# Approximate values from a learned model for materials that may not exist (not simulated directly)

1. Y5As4P [I4/m, no. 87]: ML-r2SCAN meta-GGA estimated band gap 0.0 eV